To the reader: each result here is what a machine-learned model estimates the named functional would give, not a calculation or measurement. Some random noise has been added.

The segregation energy per dopant atom for a single Bi atom replacing Ge at the interface of Sn (white tin) on Ge(001) (remark: an idealized interface), according to estimated r2SCAN, is -0.8 eV.
For Bi occupying one Si site in the interfacial region of La/Si(001) (remark: an idealized interface), the dopant segregation energy expected from estimated r2SCAN is -2.04 eV.
For the Na interstitial at the interface of Ge(110) with an overlayer of PtSi (remark: an idealized interface), the interface segregation energy expected from estimated r2SCAN is about -1.00 eV.
The dopant segregation energy (best interface site relative to the semiconductor interior, negative if the interface is preferred) obtained with estimated r2SCAN for Bi on the Si sublattice located at the SiGe(001)/LaCu2 (relaxed from COD 1524225) boundary (remark: an idealized interface) is -1.6 eV.
The estimated r2SCAN number for the interface segregation energy (referenced to the dopant inside the semiconductor, negative if the best interface site attracts it) of one Zn atom in place of a host Ge atom at the interface of Ag on Ge(110) (remark: an idealized interface) is -0.1 eV.
For the amorphous Sc2O3/Si3Ge(001) interface with the As_Si substitutional defect (remark: an idealized interface; a learned potential made the glass), the bulk-to-interface segregation energy expected from estimated r2SCAN is about -0.3 eV.
Density functional theory with estimated r2SCAN puts the segregation energy (best interface site versus semiconductor bulk, negative values favour pile-up) for a single Li interstitial at the Si(111) face beneath a layer of BaGe (remark: an idealized interface) at -0.3 eV.
The predicted segregation energy per dopant atom for Ni at an interstitial site at the Hf2Au/Si(110) interface (remark: an idealized interface), using estimated r2SCAN, is about -2.1 eV.
Density functional theory with estimated r2SCAN puts the interfacial segregation energy (energy at the preferred interface site, taking the semiconductor interior as zero) for Se substituting for Si at the interface of Lu on Si(001) (remark: an idealized interface) at -3.4 eV.
With exchange and correlation described by estimated r2SCAN, the dopant segregation energy for one Hf atom in an interstitial position in the interfacial region of Ru/SiGe(110) (remark: an idealized interface) is about -4.5 eV.
We consider an interstitial Hf atom at the junction of HfNi2Si2 and Si(111) (remark: an idealized interface), for which the estimated r2SCAN interface segregation energy is -3.9 eV.
